* rhombohedral Cs₂KSbF₆ [R3]: ML-r²SCAN shifted to the HSE06 gap refractive index at 589 nm (along c) 1.57
* GeInBr3 [Pnma]: ML-r²SCAN+rVV10 shifted to the HSE06 gap refractive index at 589 nm (along c) 2.64
* triclinic Ti₄PoGe₃S₁₂O₄ [P1̄]: ML-r²SCAN shifted to the HSE06 gap refractive index at 589 nm (along c) 2.99
* monoclinic C₂H₆CuIS [P2₁/c]: ML-r²SCAN+rVV10 shifted to the HSE06 gap refractive index at 589 nm (along c) 1.94
* Pb3Ga2ZrO8 [P-3m1]: ML-r²SCAN shifted to the HSE06 gap refractive index at 589 nm (along c) 2.25
* WAl15Sb12As4 [R3m]: ML-r²SCAN+rVV10 shifted to the HSE06 gap refractive index at 589 nm (along c) 3.53
* monoclinic YBi₇S₁₂ [P2₁/m]: ML-r²SCAN+rVV10 shifted to the HSE06 gap refractive index at 589 nm (along c) 3.85
* monoclinic Na₂Bi₄O₇ [C2/c]: ML-r²SCAN shifted to the HSE06 gap refractive index at 589 nm (along c) 2.21